Estimates, from a fitted model

# ML-estimated highest phonon frequency [cm⁻¹]; ML-estimated bulk modulus [GPa]
Nd2Li0.25Cu0.75O4: 633 133
Cs3CrO8: 957 25.8
Hg3CaRb4F12: 471 51
Ni2FeH6: 1484 130
LiAlV2O7: 1040 70
Pt3Ga2S2: 378 124
AlCoSm3S7: 449 67
ZrZn2O4: 705 160
CdAl2Nd2Te7: 304 34.5
Co3BaF8: 525 69
WBaO3: 554 189
CuSbS2Br: 352 35.8
ScLi3S3: 421 49.4
Na2Co(WO4)2: 918 90
GaNaS2: 386 36.0
La3Sb5S12 [I-43m, cubic]: 344 37.6